BaAlTe₃Pt₂Au₂ (P3̄m1) / ML-r²SCAN / enthalpy of formation: -0.67 eV per atom
BaHf(PO₄)₂ (C2/m) / ML-r²SCAN / enthalpy of formation: -3.12 eV per atom
Na₃Zn₂PdO₆ (C2/m) / ML-r²SCAN / enthalpy of formation: -1.34 eV per atom
TeW₂Se₂SF₁₈ (Pn3̄) / ML-r2SCAN+U+rVV10 / enthalpy of formation: -2.19 eV per atom
Cs₃K₈Rb₁₃Sb₂F₃₀ (C2/m) / ML-r²SCAN / enthalpy of formation: -2.89 eV per atom
NaCd₂InTe₆S₅ (P1̄) / ML-r2SCAN+rVV10 / enthalpy of formation: -0.42 eV per atom
Bi2ZnMnO8 (C2/c) / ML-r²SCAN / enthalpy of formation: -1.30 eV per atom
Co₂Au₃V₃ (Pbam) / ML-r2SCAN+rVV10 / enthalpy of formation: -0.06 eV per atom
Rh₆GaMn₅ (Immm) / ML-r²SCAN / enthalpy of formation: -0.55 eV per atom
Rb₂Li₂PuO₄ (C2/m) / ML-r2SCAN+U / enthalpy of formation: -2.36 eV per atom
NaLiMgAlBTe5 (C2221) / ML-r²SCAN / enthalpy of formation: -0.65 eV per atom
Ga₃Ni₅ (P6̄2c) / ML-r²SCAN / enthalpy of formation: -0.29 eV per atom
RbCuS4 (P212121) / ML-r²SCAN / enthalpy of formation: -0.52 eV per atom
V₂IrGe (Cmcm) / ML-PBEsol / enthalpy of formation: -0.43 eV per atom
CaPt₂In₅ (Immm) / ML-r²SCAN / enthalpy of formation: -0.58 eV per atom
Bi₆Fe₄O₁₅ (P4/mmm) / ML-r2SCAN+U / enthalpy of formation: -1.44 eV per atom